According to ML-r2SCAN+rVV10, Be2 In1 Li1 Se4 (space group Pc) has a predicted band gap of 2.60 eV.

At the ML-r2SCAN+U level, Br1 Ce1 Nb1 O4 (space group Pc) shows a predicted band gap of 1.01 eV.